Approximate values from a learned model for materials that may not exist (not calculations)

According to ML-r2SCAN with HSE06 band edges, Ni on H's site in C15H16N2O5S (P-1) (remark: further charges may be stable) has a transition level above valence band (+1/0) of 0.97 eV.

At the ML-r2SCAN+rVV10 level, TiO2-terminated strontium titanate (001) (cubic perovskite type) with an aluminum(111) overlayer (remark: this method failed a lab check) shows a work of separation of 1.32 J/m².

At the ML-r2SCAN+rVV10 level, Si3SnPt2S10 (P42_12) (at 300 kelvin) shows an isotopically pure lattice thermal conductivity of 5.0 W/(m K).

At the ML-r2SCAN+rVV10 level, a-Al18Ti11.6Hf4.5Mg3.4O62.5 (remark: a learned potential made the glass) shows a formation energy of -3.31 eV/atom.

At the ML-r2SCAN level, a-Si17.3Ti16O66.7 (remark: a learned potential made the glass) shows an estimated gap with tail states of 3.21 eV.

According to ML-r2SCAN with HSE06 band edges, CaAl2 in contact with silicon(111), with Ga segregation (remark: this method failed a lab check) has an electron barrier of 0.59 eV.

According to ML-r2SCAN, the (103) surface of BaMn5Ni2 (Immm) has a surface energy of 1.07 J/m².

According to ML-r2SCAN+rVV10, sodium tantalate (120) (orthorhombic perovskite type) with a CuAu(101) overlayer (remark: this method failed a lab check) has a work of separation of 0.59 J/m².

At the ML-r2SCAN+rVV10 with HSE06 band edges level, zirconia(100) (polar orthorhombic hafnia structure) with a rhodium(001) overlayer shows an electron barrier of 1.98 eV.

According to ML-r2SCAN, the (010) surface of MnIn2Se2S2 (C2) (from the bulk band edges) has an ionization energy of 6.33 eV.

According to ML-r2SCAN, the (12-34) surface of Co45Pt15N8 (P-3m1) has a work function of 4.96 eV.

At the ML-r2SCAN+rVV10 level, a-Zn–Si–O–N (42.8 at.% Zn, 5.8 at.% Si, 45.2 at.% O and 6.2 at.% N) (remark: a learned potential made the glass) shows a density of 5.06 g/cm³.

According to ML-r2SCAN+rVV10, the Ag2BaGeS4(100) [I-42m]/CaZnF4(001) [I4_1/a] interface (remark: this method failed a lab check) has a work of separation of 0.59 J/m².

According to ML-r2SCAN, Cu4HgIn (F-43m) has a formation energy of 0.04 eV per atom.

At the ML-r2SCAN with HSE06 band edges level, Cl on O's site in Ba2In2O5 (C2/m) (remark: further charges may be stable) shows a transition level above valence band (+1/0) of 2.76 eV.

At the ML-r2SCAN+rVV10 level, a-In15.3Sn13.8La8.2O62.8 (remark: a learned potential made the glass) shows a density of 6.59 g/cm³.

According to ML-HSE06, the (100) facet of silver chromium fluoride (AgCrF4) (P2_1/c) (from the bulk band edges) has an ionization energy of 6.40 eV.

According to ML-r2SCAN, ZnGaCu3Ni3 intermetallic (P-3m1) has a formation energy of -0.14 eV per atom.

At the ML-r2SCAN level, Zn3Sn deposited on a-ZrO2 (remark: a learned potential made the glass; this method failed a lab check) shows an effective work function of 4.04 eV.

According to ML-r2SCAN, the (001) facet of yttrium vanadium platinum nitride (YV2PtN) (I4/mcm) has a surface energy of 1.91 J/m².

According to ML-r2SCAN+rVV10 with HSE06 band edges, barium bismuthate (010) [C2/m] on Si3Ge(112) [P-4m2] [diamond structure (110)], fit 2 has a valence offset (film less substrate) of -0.46 eV.

At the ML-r2SCAN with HSE06 band edges level, Ti vacancy in TiO2 (P42/mnm) (in the growth that favours it most) (remark: further charges may be stable) shows a formation energy with Fermi level in mid gap of 3.42 eV.

According to ML-LDA, Ca4BiAsN (I4mm) has a bulk modulus of 54 GPa.

According to ML-r2SCAN, the (13-1) surface of Co6GeB2 (C2/m) has a work function of 4.76 eV.

At the ML-r2SCAN+U level, the (110) surface of Li3NbO4 (I-43m) (from the bulk band edges) shows an ionization energy of 6.61 eV.

At the ML-r2SCAN+rVV10 with HSE06 band edges level, I_Te in magnesium ditelluride (MgTe2) (Pa-3) (at the allowed chemical potentials that minimize its formation energy) (remark: further charges may be stable) shows a formation energy with Fermi level in mid gap of 1.33 eV.

At the ML-HSE06+SOC level, the gallium antimonide/In0.3125Al0.6875Sb heterojunction (substrate: AlAs0.25Sb0.75(001)) (remark: this method failed a lab check) shows a hole barrier from the first layer into the second of 0.19 eV.

According to ML-HSE06, the (0001) surface of CsY3Hf2O9 (R-3m) (from the bulk band edges) has an ionization energy of 4.34 eV.

At the ML-r2SCAN level, a-Ta24.5Na9.5O66 (remark: a learned potential made the glass) shows a static dielectric constant of 16.3.

According to ML-HSE06+SOC, the Hg0.3125Zn0.6875S0.125Se0.875/InAs0.25P0.75 heterojunction (substrate: InAs(001)) (remark: this method failed a lab check) has an electron barrier from the first layer into the second of 0.12 eV.

At the ML model of a dielectric-dependent hybrid+SOC level, the β-Ga2O3/β-Al1.5In0.5O3 heterojunction (substrate: β-Al1.5In0.25Ga0.25O3(010)) (remark: this method failed a lab check) shows a hole barrier from the first layer into the second of 0.22 eV.

At the ML-r2SCAN level, amorphous SiO2/HfO2 with a mixed-oxide dipole layer (50% Dy, 50% Sn) (remark: a learned potential made the glass; this method failed a lab check; the HfO2 is largely crystalline) shows a threshold shift of -0.201 V.